Estimated by a model fitted to DFT

## Fm-3m Ag(110) on I41/amd TaBO4(100)
ML-r²SCAN+rVV10 results
remark: this method failed a lab check: work of separation
work of separation (WoS): 0.79 J m-2